These calculated values have been blurred a little, so none is exact.

Question: For a missing O atom next to a Ca substitutional on Al in sapphire (Al2O3), what is the acceptor level (-1/0) below E_c in approximate HSE06? Answer: 3.26 eV.
The table lists the approximate HSE06 acceptor level (-1/0) below E_c for a missing O atom in monoclinic HfZrO4 (Pc, compositionally ordered alloy) as about 0.2 eV.
With approximate HSE06, the acceptor level (-1/0) below E_c for a C substitutional on B next to a C substitutional on B in h-BN (P6_3/mmc) is about 0.12 eV.
The table lists the approximate HSE06 triple donor level (+2/+3) below E_c for a missing C atom next to an As substitutional on Si in 4H-SiC (P6_3mc) as about 2.9 eV.
[approximate HSE06] The transition level (+4/+6) below E_c for a N substitutional on O next to an Al substitutional on Hf in monoclinic HfZrO4 (Pc, compositionally ordered alloy) (remark: the host may rearrange around Al_Hf–N_O(+6); Al_Hf–N_O(+6) may not be converged; Al_Hf–N_O(+4) has rearranged away from the named sites) is 4.6 eV.
The table lists the approximate HSE06 donor ionization energy (0/+1) for a Fe substitutional on Ga next to an Al substitutional on Ga in monoclinic Ga2O3 as about 3.66 eV.
In the case of W on Hf's site next to a vacancy of O in monoclinic HfO2 (P21/c), the donor ionization energy (0/+1) from approximate HSE06 is 1.61 eV.
Evaluating the triple donor level (+2/+3) below E_c for a vanadium substitutional on Si next to a S substitutional on C in 4H-SiC with approximate HSE06 gives about 2.76 eV.
As for a vacancy of S next to a vacancy of W in 2H-WS2 (P63/mmc) (remark: a lower state of v_S–v_W(-1) may be missing), the acceptor level (-1/0) below E_c with approximate HSE06 comes out at about 1.0 eV.
